# ML estimates for real and hypothetical materials (not first-principles results)

ML-r²SCAN+rVV10 predicts that amorphous Zr87Ca13 oxynitride with 37% N (remark: a learned potential made the glass) has a mass per unit volume of 5.22 g/cm3.
ML-r²SCAN+rVV10 gives a rutile RuO₂(100)/tetragonal PdSe(001) junction (remark: this method failed a lab check) a work of separation of 0.81 J m-2.